# Properties predicted by machine learning for real and hypothetical materials

With ML-r²SCAN, we obtain for SnZrMn2 (No. 225) a lowest plasmon energy ħω_pl of 16 eV.
With ML-r²SCAN, we obtain for Pt2Ni2Ga6La (No. 187) a lowest plasmon energy ħω_pl of 14 eV.